Q: What does ML-r²SCAN and r²SCAN+rVV10 give for AlH10C6N12Cl3 [Cc]?
A: The electronic part of the relative permittivity (ε_el) is 2.65.

Task: estimate the ML-r2SCAN result for the (10-11) facet of Nb5Ge3B [No. 193].
Answer: vacuum work function 4.00 eV

Task: estimate the ML-r²SCAN+rVV10 result for cesium rubidium zinc chloride (CsRb2ZnCl5) [No. 140].
Answer: electron effective mass 0.47 m_0

Q: What does ML-HSE06+SOC give for a Ga0.8125Al0.1875N/In0.25Al0.375Ga0.375N heterostructure on GaN(0001) (remark: this method failed a lab check)?
A: The CBO (In0.25Al0.375Ga0.375N relative to Al0.1875Ga0.8125N) is -0.48 eV.

Q: What does ML-HSE06 give for amorphous gallium magnesium oxynitride (Mg/(Ga+Mg) = 0.34, N/(N+O) = 0.11) (remark: a learned potential made the glass)?
A: The predicted band gap (tail states included) is 3.61 eV.

Q: What does ML-r²SCAN+rVV10 with HSE06 band edges give for Sb(0001)/Ta3N5(011) (pseudobrookite type)?
A: The Schottky barrier Φ_n is 0.06 eV.

Task: estimate the ML-r²SCAN+rVV10 result for strontium silver antimonide (SrAgSb) [No. 194] (at 300 kelvin).
Answer: lattice contribution to thermal conductivity in the isotopically pure limit 2.26 W/m-K

Task: estimate the ML-r2SCAN result for V6Rh7Bi7 intermetallic [No. 1].
Answer: α_V/3 at 300 K 9.5 ppm/°C

Task: estimate the ML-r2SCAN result for Na3BrF2 [C2/m].
Answer: m_h* 3.6 m_0

Task: estimate the ML-PBE0 result for KIO4 [F-43m].
Answer: electronic part of the relative permittivity (ε_el) 2.14

Q: What does ML-r²SCAN+rVV10 give for bilayer PdTe2O8 (remark: this method failed a lab check)?
A: The reversible work of separation per unit interface area is 0.483 J m-2.

Task: estimate the ML-HSE06 result for Ag2ZnGeS4 [No. 82].
Answer: electronic part of the relative permittivity (ε_el) 5.84